These calculated values have been blurred a little, so none is exact

Crystal; Case; Functional; Result
polar orthorhombic HfO2; Ti at a site normally held by Hf as a nearest neighbour of a single O interstitial; approximate HSE06; energy released by the reaction Ti_Hf(0) + O_i(-2) → Ti_Hf–O_i(-2) 0.02 eV
4H-SiC; substitutional Al on the Si sublattice next to As on the Si site; approximate HSE06; association energy for Al_Si(-1) + As_Si(+1) → Al_Si–As_Si(0) 0.58 eV